# Learned estimates of DFT results for known or invented materials (not first-principles results)

- Au2Pb on 6H-SiC(000-1): ML-r2SCAN with HSE06 band edges (remark: this method failed a lab check) electron Schottky barrier 1.15 eV
- ScAg/AlGaN2(10-10) interface: ML-r2SCAN with HSE06 band edges (remark: this method failed a lab check) electron Schottky barrier 1.42 eV
- ZrRu/AlP(001) interface: ML-r2SCAN with HSE06 band edges (remark: this method failed a lab check) electron Schottky barrier 0.47 eV
- Cr3Si/AlGaN2(10-10) interface: ML-r2SCAN with HSE06 band edges (remark: this method failed a lab check) electron Schottky barrier 1.72 eV
- ZrTe3/Si(111) interface, with F segregated at the interface: ML-r2SCAN with HSE06 band edges (remark: this method failed a lab check) electron Schottky barrier 0.46 eV
- Mg2La/ZnO(000-1) interface: ML-r2SCAN with HSE06 band edges (remark: this method failed a lab check) electron Schottky barrier -0.16 eV
- Pt2Sn3/H-terminated diamond(100) interface: ML-r2SCAN with HSE06 band edges (remark: this method failed a lab check) electron Schottky barrier 4.91 eV
- TaPt2/β-Ga2O3(100) interface: ML-r2SCAN with HSE06 band edges (remark: this method failed a lab check) electron Schottky barrier 0.56 eV